{"compound": "S4 Sb1 Se3", "space_group": "I-42m", "method": "ML-r2SCAN", "daylight through a 10 nm film [%]": 52}
{"compound": "Ca2Ag2Sn", "space_group": "Cmmm", "method": "ML-r2SCAN", "daylight through a 10 nm film [%]": 36}
{"compound": "Cu2 Ir1 Sc5", "space_group": "Pmma", "method": "ML-r2SCAN", "daylight through a 10 nm film [%]": 31}
{"compound": "Ge2 La1 Ru1", "space_group": "P21/m", "method": "ML-r2SCAN", "daylight through a 10 nm film [%]": 29}
{"compound": "Ni1 Pd5 Y2", "space_group": "Pbam", "method": "ML-r2SCAN", "daylight through a 10 nm film [%]": 17}
{"compound": "Ga1 Ge6 Ir1 Re4 V1", "space_group": "P-62m", "method": "ML-r2SCAN", "daylight through a 10 nm film [%]": 23}
{"compound": "Ni3 Te4", "space_group": "Fd-3m", "method": "ML-r2SCAN", "daylight through a 10 nm film [%]": 33}
{"compound": "As3 C1 Se3 Zr8", "space_group": "R-3m", "method": "ML-r2SCAN", "daylight through a 10 nm film [%]": 33}
{"compound": "Pt1 Sn8", "space_group": "P-62m", "method": "ML-r2SCAN", "daylight through a 10 nm film [%]": 12}
{"compound": "Ca3 Ce2 Ga10 Si10 Sr5", "space_group": "I4/mmm", "method": "ML-r2SCAN", "daylight through a 10 nm film [%]": 27}
{"compound": "Cu5 Mg1 Ni1 S2", "space_group": "P63mc", "method": "ML-r2SCAN", "daylight through a 10 nm film [%]": 36}
{"compound": "Al3 O4 Sr1", "space_group": "P4/mmm", "method": "ML-r2SCAN", "daylight through a 10 nm film [%]": 77}
{"compound": "Ga2 N1 V3", "space_group": "P4132", "method": "ML-r2SCAN", "daylight through a 10 nm film [%]": 24}
{"compound": "Ca3 In2 Pd7", "space_group": "R-3m", "method": "ML-r2SCAN", "daylight through a 10 nm film [%]": 30}
{"compound": "Au2 Bi1 Sr2", "space_group": "Immm", "method": "ML-r2SCAN+rVV10", "daylight through a 10 nm film [%]": 28}
{"compound": "NbRu6Sb", "space_group": "P-62m", "method": "ML-r2SCAN", "daylight through a 10 nm film [%]": 11}
{"compound": "Mo3Au2Si", "space_group": "I-43m", "method": "ML-r2SCAN", "daylight through a 10 nm film [%]": 14}
{"compound": "Cu6 La3 Ru4 Sn2", "space_group": "I4/mmm", "method": "ML-r2SCAN", "daylight through a 10 nm film [%]": 24}
{"compound": "Ba1 Ga1 Pd1", "space_group": "Pm", "method": "ML-r2SCAN+rVV10", "daylight through a 10 nm film [%]": 38}
{"compound": "Ag1 Mg1 Ni1 Si2", "space_group": "P4/nmm", "method": "ML-r2SCAN", "daylight through a 10 nm film [%]": 30}
{"compound": "Al3 Ir2 Th2", "space_group": "C2/m", "method": "ML-r2SCAN", "daylight through a 10 nm film [%]": 24}
{"compound": "Ca1 Ge2 La1 Ru2", "space_group": "P4mm", "method": "ML-r2SCAN", "daylight through a 10 nm film [%]": 28}
{"compound": "Ga2 Pt1 Ti1", "space_group": "P4/mmm", "method": "ML-r2SCAN", "daylight through a 10 nm film [%]": 27}
{"compound": "Ag1 Pt2 Sc1", "space_group": "P4/mmm", "method": "ML-r2SCAN", "daylight through a 10 nm film [%]": 11}